Approximate values: calculated results with some random noise added.

Estimated work of separation W_sep without relaxation for largely disordered Pb in contact with a-Al2O3, with 7 interfacial O atoms per nm² (remark: a learned potential made the glass) (approximate DFT (r2SCAN)): about 2.79 J m⁻².
For a system consisting of Ta3Zr in contact with a-Al2O3 (remark: a learned potential made the glass), the approximate DFT (r2SCAN) work of separation W_sep without relaxation is 2.60 J m⁻².
When Ga3Ba on amorphous SiO2 (remark: a learned potential made the glass) is treated with approximate DFT (r2SCAN), the work of separation W_sep without relaxation is 1.41 J m⁻².
With exchange and correlation described by approximate DFT (r2SCAN), the work of separation W_sep without relaxation for largely disordered MgPt in contact with a-HfSiO4 (remark: a learned potential made the glass) is about 2.69 J m⁻².
For crystalline HfN in contact with a-HfO2, with 7 interfacial O atoms per nm² (remark: a learned potential made the glass), we find the approximate DFT (r2SCAN) work of separation W_sep without relaxation to be 6.19 J m⁻².
Turning to Mo3Bi on amorphous Al2O3 (remark: a learned potential made the glass), the approximate DFT (r2SCAN) work of separation W_sep without relaxation amounts to 0.8 J m⁻².
Note on BiGa in contact with a-ZrO2 (remark: a learned potential made the glass): work of separation W_sep without relaxation with approximate DFT (r2SCAN) is 0.89 J m⁻².
